{"compound": "InGaSb (31.25% In)/In0.625Al0.1875Ga0.1875As0.75Sb0.25 heterostructure on a (001) GaSb substrate", "method": "ML-HSE06 with spin–orbit coupling", "remark": "this method failed a lab check", "hole barrier from In0.3125Ga0.6875Sb into In0.625Al0.1875Ga0.1875As0.75Sb0.25 [eV]": 0.53}
{"compound": "bilayer RhTeCl", "method": "ML-r²SCAN+rVV10", "remark": "this method failed a lab check", "work of adhesion (Wad) [J m-2]": 0.290}
{"compound": "Al5 Ga7", "space_group": "P1, No. 1", "method": "ML-r2SCAN", "estimated Eg [eV]": 0.00}
{"compound": "(01-12) Co1 Sn4 surface", "space_group": "P3_121, No. 152", "method": "ML-r2SCAN", "γ_surf [J m-2]": 0.62}